| Formula | Symmetry | Functional | Predicted E$_{gap}$ [eV] |
|---|---|---|---|
| C$_{34}$H$_{18}$O$_{20}$Sr$_{5}$ | P2$_{1}$/c, #14 | ML-DFT-HSE06 | 4.50 |